TlPbCl₃ (Pnma) / ML-r2SCAN+rVV10 / estimated minimum direct band gap 3.59 eV
Ca₂Eu₂In₅AgTe₅ (C2/m) / ML-r2SCAN+U / magnon bandwidth 1.08 meV
B₁₂H₁₁IN₂O (P1̄) / ML-DFT-HSE06 / estimated minimum direct band gap with spin-orbit coupling 4.28 eV
Ba₈W₃Re₂O₂₄ (R3̄m), point defect V_Ba⁰, barium chemical potential at its upper limit / ML-DFT-r2SCAN / unrelaxed defect formation energy 10.0 eV